{"compound": "tetragonal SrZnTe2", "space_group": "P-4m2, tetragonal", "system": "(112) surface", "method": "ML-r2SCAN", "ionization energy [eV]": 4.84}
{"compound": "monoclinic K3Yb(PO4)2", "space_group": "C2/m, monoclinic", "system": "(110) surface", "method": "ML-r2SCAN", "ionization energy [eV]": 5.12}
{"compound": "K2CaNpSe4", "space_group": "P2/m", "system": "(100) surface", "method": "ML-r2SCAN+rVV10", "ionization energy [eV]": 3.75}
{"compound": "monoclinic Bi2P4S13", "space_group": "C2/c, monoclinic", "system": "(10-1) surface", "method": "ML-r2SCAN", "ionization energy [eV]": 6.40}
{"compound": "rhombohedral Zn3NiTi4O12", "space_group": "R-3, rhombohedral", "system": "(01-12) surface", "method": "ML-r2SCAN", "ionization energy [eV]": 6.52}
{"compound": "cubic KRb2MnMo2F12", "space_group": "Fm-3m, cubic", "system": "(111) surface", "method": "ML-r2SCAN+U", "ionization energy [eV]": 4.44}
{"compound": "tetragonal TeSiO5", "space_group": "P4/n, tetragonal", "system": "(100) surface", "method": "ML-r2SCAN", "ionization energy [eV]": 8.65}
{"compound": "hexagonal Rb8SnO6", "space_group": "P63cm, hexagonal", "system": "(11-20) surface", "method": "ML-r2SCAN", "ionization energy [eV]": 2.05}